Learned estimates of DFT results for known or invented materials (not simulated directly):

Ba2IrN2 (I4/mmm), (112) surface by ML-DFT-r2SCAN -> r²SCAN adsorption energy of O -0.72 eV
(211)-oriented Zn3Hg3Se2S4 surface (P-4m2, No. 115) by an ML model of the study of adsorption in HSE06+D4 (starting from r²SCAN+rVV10's structures) -> ΔE_ads of S (HSE06-D4) 0.63 eV